{"compound": "rhombohedral Zr-Os compound Zr₄Os₃", "space_group": "R3̄, #148", "method": "ML-r2SCAN", "bulk modulus [GPa]": 192}
{"compound": "tetragonal Ni₅GeTe₂(0 0 1) surface", "space_group": "I4/mmm, #139", "method": "ML-RPBE", "adsorption energy of H by RPBE [eV]": 0.28}